Please note that all values here are machine-learned estimates of the indicated method's results, not actual calculations or measurements. Some random noise has been added.

Modelling the Bi$_{\mathrm{Cd}}$–O$_{\mathrm{i}}$ complex in cubic cadmium(II) telluride with surrogate hybrid DFT (HSE06), one finds that the E$_{b}$ (positive means attraction) for neutral pair from neutral constituents is about 1.6 eV.
For a system consisting of an interstitial Cl atom neighboring an interstitial Hf atom in aluminum arsenide, the surrogate hybrid DFT (HSE06) binding energy of the complex for neutral defects (energy released on pairing) is 1.82 eV.
Property: pair binding energy (neutral defects, positive = bound); system: a complex of Ag incorporated on the Ga sublattice and Ba incorporated on the Ga sublattice in CuAu-I ordered In₀.₅Ga₀.₅As (P4̄m2, chemically ordered alloy); surrogate hybrid DFT (HSE06) value: 0.5 eV.
For a system consisting of the (Ta_i–Cr_i) defect complex in monoclinic hafnium oxide (P2_1/c, monoclinic), the surrogate hybrid DFT (HSE06) binding energy of the complex (positive means attraction) for neutral pair from neutral constituents is 0.78 eV.
In this work, the binding energy of the complex (neutral defects, isolated defects minus complex) for Br on O's site next to La on Sc's site in cubic Sc2O3 (Ia-3) at the surrogate hybrid DFT (HSE06) level is 1.36 eV.
We consider a Li–Ta defect pair (Li_Ga–Ta_i) in gallium antimonide, for which the surrogate hybrid DFT (HSE06) binding energy E_b for neutral defects (energy cost of separating the pair) is 1.6 eV.
The surrogate hybrid DFT (HSE06) number for the binding energy for neutral pair from neutral constituents (> 0 is attractive) of a scandium–bromine defect pair (Sc_i–Br_O) in bixbyite In2O3 is about -1.8 eV.
With surrogate hybrid DFT (HSE06), the E_b (neutral pair from neutral constituents, isolated defects minus complex) for Pd on C's site next to Sr on C's site in C (Fd-3m) is about 1.8 eV.
For reference, the surrogate hybrid DFT (HSE06) binding energy (positive if they attract) (between neutral defects) for interstitial Mn next to interstitial Mo in ZrSiO4 (I41/amd) is 0.6 eV.
With surrogate hybrid DFT (HSE06), the binding energy (positive if they attract) (between neutral defects) for a nearest-neighbor Au(Al)–Zn(Al) pair in AlAs is about 0.5 eV.
The short answer is that the surrogate hybrid DFT (HSE06) binding energy (neutral pair from neutral constituents, positive means attraction) for a tantalum substitutional on zirconium next to a gold interstitial defect in tetragonal zirconium orthosilicate (ZrSiO$_{4}$) (I4$_{1}$/amd) is 3.2 eV.
System: a Be-on-Al substitution neighboring a N-on-O substitution in θ-Al2O3 (C2/m); functional: surrogate hybrid DFT (HSE06); binding energy (positive if they attract) (between neutral defects): about 0.78 eV.
We report the surrogate hybrid DFT (HSE06) binding energy (positive if they attract) (between neutral defects) for ruthenium at the aluminum position complexed with calcium at the aluminum position (Ru_Al–Ca_Al) in aluminum arsenide (AlAs) as 0.5 eV.
In surrogate hybrid DFT (HSE06), the association energy (neutral pair from neutral constituents, isolated defects minus complex) associated with the Bi–Ta complex (Bi_Se–Ta_W) in 2H-tungsten diselenide is 0.13 eV.
